Estimated by a model fitted to DFT

1. RhSi (001) (FeSi type) with an Os (0001) overlayer: surrogate r2SCAN+rVV10 (remark: this method has passed no lab check, and failed one on pairs that react) work of separation 4.05 J/m²
2. Imm2 Cu2GeTe3(010) on P63/mcm Ti5Si3(10-10): surrogate r2SCAN+rVV10 work of separation 2.32 J/m²
3. Pm-3m PrB6 (111) on an I41/amd Mo2N (001) substrate: surrogate r2SCAN+rVV10 work of separation 2.38 J/m²
4. Fm-3m Pd (100) on an I-42d ZnGeP2 (100) substrate: surrogate r2SCAN+rVV10 (remark: this method failed a lab check: work of separation) work of separation 3.12 J/m²